At the ML-DFT-r2SCAN level, cubic In₂(CN₂)₃ (Im-3) shows a formation energy per atom of 0.00 eV atom⁻¹.
According to ML-DFT-r2SCAN, orthorhombic LiTi₂Ir₅RhAu₄ (Cmm2) has a predicted VBM–CBM gap of 0.00 eV.
According to ML-r²SCAN with hybrid band edges, the 4H-SiC–a-HfSe₁.₂₂N₀.₅₂ interface (remark: a learned potential made the glass; this method failed a lab check) has a barrier height for electrons going from 4H-SiC to Hf₁Se₁.₂₂N₀.₅₂ of 0.16 eV.
At the ML-r²SCAN+rVV10 level, the (11-20) rhombohedral RbGa₆Ge surface (R-3m) shows a workfunction of 3.85 eV.
At the ML-HSE06 + spin-orbit coupling level, In0.25Al0.75P/In0.1875Ga0.8125As0.0625P0.9375 on Ge(110) (remark: this method failed a lab check) shows a barrier height for electrons going from In₀.₂₅Al₀.₇₅P to In₀.₁₈₇₅Ga₀.₈₁₂₅As₀.₀₆₂₅P₀.₉₃₇₅ of 0.17 eV.
At the ML-QSGW level, K6TiSi2O9 (P2221) shows a predicted VBM–CBM gap of 8.53 eV.
According to an ML model of the study of adsorption in HSE06+D4 (starting from r²SCAN's structures), the (001) orthorhombic Cd₃MnTe₄ surface (Pmm2) has an O adsorption energy (HSE06+D4) of 1.97 eV.
According to ML-DFT-r2SCAN, orthorhombic Hf₂ZrCu₄Si₄ (Immm) has a Drude plasma frequency of 3.66 eV.
At the ML-DFT-r2SCAN level, rhombohedral Ge₁₇Se₂ (R-3m) shows a predicted VBM–CBM gap of 0.11 eV.
According to ML-r²SCAN+rVV10, monoclinic Ca₃TlGa₂₁Te₃₀S₄ (Cc) (remark: without LO-TO splitting) has a highest optical phonon frequency at Γ of 339 cm-1.
According to ML-DFT-r2SCAN, monoclinic Na₃HgF₇ (Cm) has a compression modulus of 35.4 GPa.
At the ML-DFT-r2SCAN level, monoclinic Eu₂C₂F (C2/c) shows a predicted VBM–CBM gap of 0.00 eV.
At the ML-HSE06 + spin-orbit coupling level, the In₀.₇₅Ga₀.₂₅As/Cd₀.₇₅Mg₀.₂₅S heterojunction on ZnSe(001) (remark: this method failed a lab check) shows a barrier height for electrons going from In₀.₇₅Ga₀.₂₅As to Cd₀.₇₅Mg₀.₂₅S of 0.27 eV.
According to ML-r²SCAN+U, Ag2Ca6Mn8Si15H3O42(BO3) (P1) has a predicted VBM–CBM gap of 2.90 eV.
According to ML-r²SCAN+rVV10 with HSE06 band edges, an O_{P} center in monoclinic Mg₃SbP (P2₁/m) (in the growth that favours it most) (remark: further charges may be stable) has a formation energy (EF = Eg/2) of 1.54 eV.
At the ML-DFT-r2SCAN level, tetragonal Pt₅InSe (P4/mmm) shows a compression modulus of 187 GPa.
According to ML-HSE06 + spin-orbit coupling, AlAs0.6875P0.3125/In0.25Al0.125Ga0.625As on GaAs(001) (remark: this method failed a lab check) has a barrier height for electrons going from AlAs₀.₆₈₇₅P₀.₃₁₂₅ to In₀.₂₅Al₀.₁₂₅Ga₀.₆₂₅As of -0.06 eV.
At the ML-r²SCAN with HSE06's shift level, amorphous Te85Hf7W4Si4 oxide (remark: a learned potential made the glass; this method failed a lab check) shows a predicted Tauc gap of 3.60 eV.
According to ML-r²SCAN+rVV10 with HSE06 band edges, CaWO₄(112) (I4₁/a)/Zn₂SnO₄(001) (Imma) [spinel (100)] has a barrier height for holes going from CaWO₄ to Zn₂SnO₄ of -1.53 eV.
At the ML-DFT-HSE06 level, trigonal ordered MgS₀.₂₅Se₀.₇₅ (P3m1) shows a predicted VBM–CBM gap of 3.68 eV.
At the ML-r²SCAN+U level, orthorhombic molybdenum pentoxide (Mo₂O₅) (Cmmm) shows a predicted VBM–CBM gap of 0.00 eV.
According to ML-DFT-HSE06, monoclinic Ga₂MoO₅ (P2₁/c) has a formation energy per atom of -1.90 eV atom⁻¹.
At the ML-DFT-r2SCAN level, a NiGe contact on AlN(0001) shows a specific interfacial energy of 2.17 J m⁻².
At the ML-DFT-HSE06 level, triclinic Ac₃TaO₇ (P-1) shows a predicted VBM–CBM gap of 5.06 eV.
At the ML-DFT-HSE06 level, triclinic C₁₀H₂F₄O₂S (P-1) shows a predicted VBM–CBM gap of 3.16 eV.
According to ML-r²SCAN+U, orthorhombic Cs₃RbCo₂Pd₂O₈ (Amm2) has a formation energy per atom of -1.26 eV atom⁻¹.
According to ML-DFT-r2SCAN, cubic BaNa₂Ni₂Sn (Fd-3m) has a rigidity modulus of 17.2 GPa.
At the ML-r²SCAN+rVV10 level, Pt(001) on B-ended NbB2(0001) (aluminium diboride structure) (remark: this method failed a lab check) shows a work of separation of 4.50 J m⁻².
At the ML-DFT-r2SCAN level, tetragonal Fe₄AlSi₃ (P4/mmm) shows a rigidity modulus of 165 GPa.
According to ML-r²SCAN+rVV10 with HSE06 band edges, monolayer MoS₂ contacted by AuIn₂(111) (remark: this method failed a lab check) has a ΦBn of 0.42 eV.
According to ML-DFT-r2SCAN, tetragonal KCuFe₂Se₄·H₂O (P4₁) has a rigidity modulus of 15.8 GPa.
According to ML-r²SCAN+rVV10, rhombohedral Ca₂LaMgSb₃ (R3c) has a mh* of 0.39 mₑ.